Estimated by a model fitted to DFT

compound  space group  system  theory  result
bixbyite In2O3  Ia-3  Ca on In's site next to interstitial Cl  surrogate HSE06  binding energy of the complex (Fermi level at the conduction band minimum, isolated defects minus complex) 0.81 eV
tetragonal SrTiO3  -  Ba_Ti-Cu_Ti associate  ML-HSE06  binding energy of the complex (neutral defects, isolated defects minus complex) 0.74 eV
β-Si3N4  P63/m  C on N's site next to Y on Si's site  ML-HSE06  binding energy of the complex ((C_N–Y_Si)′′ formed from C_N′ + Y_Si′, isolated defects minus complex) -1.26 eV
3C-SiC  F-43m  Ca on Si's site next to Co on Si's site  estimated HSE06  binding energy of the complex (Fermi level at the valence band maximum, isolated defects minus complex) 0.39 eV
ferroelectric orthorhombic HfO2  -  N_O-Se_O associate  ML-predicted HSE06  binding energy of the complex ((N_O–Se_O)^{•••••} formed from N_O^{•••} + Se_O^{••}, isolated defects minus complex) 0.84 eV
Ga1 In1 O4 Zn1  P2/m  Mg_In-Nb_In associate, atomically ordered alloy  ML-predicted HSE06  binding energy of the complex ((Mg_In–Nb_In)^{•} formed from Mg_In′ + Nb_In^{••}, isolated defects minus complex) 0.78 eV
beta-Ga2O3  -  Mo_Ga-N_i associate  estimated HSE06  binding energy of the complex ((Mo_Ga–N_i)^{••} formed from Mo_Ga^{•} + N_i^{•}, isolated defects minus complex) 0.46 eV
Hf1 O4 Zr1  Pc  Ga_Zr-Si_Hf associate, atomically ordered alloy  ML-estimated HSE06  binding energy of the complex ((Ga_Zr–Si_Hf)′′′ formed from Ga_Zr′ + Si_Hf′′, isolated defects minus complex) 0.11 eV